Estimates for ideal, clean interfaces

Crystal & Functional & Work of separation [J m-2] \\
\hline
Si(100) (Fd-3m)/HgI$_2$(001) (P4$_2$/nmc) & estimated r2SCAN+rVV10 & 1.14 \\
Cu$_3$Au(111) (Pm-3m)/ScPt(110) (Pm-3m) & estimated r2SCAN+rVV10 & 2.9 \\
P6/mmm CoSn(0001) on I4/mcm Ta2Si(112) & estimated r2SCAN+rVV10 & 4.59 \\
GeS(100) (Pnma)/RbTbSe$_2$(10-14) (R-3m) & estimated r2SCAN+rVV10 & 0.45 \\